Machine-learning estimates, not calculations

surrogate r2SCAN predicts that Hfᵢ diffusion in ordered zinc-blende As₂GaIn (charge state +1) has a migration barrier of 1.19 eV.

ML-estimated HSE06 predicts that As on O's site next to Mg on Al's site in θ-Al2O3 (C2/m) (remark: shallow levels aren't counted) has a trap depth E_c − E_t (+2/+1) of 4.75 eV.

ML-predicted r2SCAN gives migration of the As_S–V_S pair in zinc-blende ZnS (charge state +1) a migration barrier of 1.86 eV.

ML-estimated HSE06 predicts that the Hᵢ-Ti_Ge associate in alpha-quartz germanium dioxide (P3₁21, #152) has a binding energy (positive = bound) for Fermi level at the conduction band minimum of 0.59 eV.

surrogate r2SCAN predicts that Iᵢ diffusion in polar orthorhombic hafnium oxide (charge state +3) has a migration barrier of 1.61 eV.

ML-predicted HSE06 predicts that Te on O's site next to interstitial Fe in alpha-SnO (P4/nmm) has a binding energy (positive = bound) for Fermi level in the middle of the gap of 0.21 eV.

ML-predicted r2SCAN gives migration of the C_Ga–V_Ga pair in gallium antimonide (charge state -1) a migration barrier of 2.28 eV.

ML-predicted HSE06 predicts that the Ge_C-Bi_C associate in 4H-silicon carbide (remark: shallow levels aren't counted) has a trap level E_t − E_v (+2/+1) of 0.4 eV.